Rough figures, taken from calculations and perturbed at random.

Note that the approximate HSE06 hybrid DFT migration barrier along [0 1 0] for beryllium diffusing interstitially in orthorhombic YF₃ (Pnma, no. 62, doubly positive) is 1.0 eV.
For a system consisting of aluminum diffusing interstitially in bulk 2H-MoS₂ (P6₃/mmc, no. 194, singly positive), the approximate HSE06 hybrid DFT 2D migration barrier in the (0 0 1) plane is about 1.3 eV.
The approximate HSE06 hybrid DFT prediction for the migration barrier for 3D percolation of Al migration by the interstitial mechanism in Ge (Fd-3m, diamond-cubic, charge +1) is 1.05 eV.
The approximate r2SCAN meta-GGA functional places the 2D migration barrier in the (1 1̄ 1̄) plane for antimony diffusing interstitially in ordered zinc-blende Si₀.₅Ge₀.₅ (F4̄3m, no. 216, singly negative) at 1.0 eV.
Modelling copper diffusing interstitially in GaP (singly positive) with approximate r2SCAN meta-GGA, one finds that the migration barrier for 3D percolation is 0.3 eV.
Approximate r2SCAN meta-GGA | vanadium diffusing interstitially in zinc-blende BN (F4̄3m, no. 216, doubly positive, unpaired electrons: 3) (remark: If the spin changes on the way, to 1 unpaired electrons, the barrier in r2SCAN could be as low as 1.42 eV; If the spin changes on the way, to 1 unpaired electrons, the barrier in HSE06 could be as low as 1.44 eV) | migration barrier for 3D percolation | about 2.57 eV
For the 2D migration barrier in the (1 0 0) plane for gallium diffusing interstitially in monoclinic ZrO₂ (P2₁/c, no. 14, triply positive), the approximate r2SCAN meta-GGA value is 2.5 eV.
In this work, the migration barrier along [1 0 0] for W migration by the vacancy mechanism in HfO2 (Pca21, polar orthorhombic, on Hf's site, paired with a vacancy of Hf, charge -2) at the approximate r2SCAN meta-GGA level is about 3.14 eV.
Approximate r2SCAN meta-GGA | tin diffusing interstitially in zircon-type HfSiO₄ (I4₁/amd, no. 141, net charge 0) (remark: The lowest form's or the saddle's largest moves, in the smaller cell and then in HSE06, add up to over 0.8 Å, so HSE06's value is less sure) | migration barrier along [0 0 1] | 0.27 eV
Result for migration of the O_{N}–V_{N} pair in hexagonal BN (P6₃/mmc, no. 194, doubly positive) (remark: The guest and the vacancy have formal charges of one sign, so they may repel, and be kept together only by the definition; At the highest saddle the closed shell isn't the lowest electronic state), approximate r2SCAN meta-GGA level, 2D migration barrier in the (0 0 1) plane: 5.4 eV.
At the approximate HSE06 hybrid DFT level, the migration barrier for 3D percolation for silicon diffusing interstitially in garnet Y₃Al₅O₁₂ (Ia3̄d, no. 230, net charge +4) is 1.88 eV.
Based on approximate HSE06 hybrid DFT, the migration barrier for 3D percolation for migration of the F_{O}–V_{O} pair in zircon-type HfSiO₄ (I4₁/amd, no. 141, singly positive) is estimated at 4.25 eV.
